Estimates for ideal, clean interfaces

film of Pm-3m ScF3(110) on P63mc PbI2(0001) by ML-estimated r2SCAN+rVV10 → work of separation W_sep 0.17 J m-2